BaNaY6S9 [P4/mmm] by ML-r2SCAN+rVV10 → bulk elastic modulus 76 GPa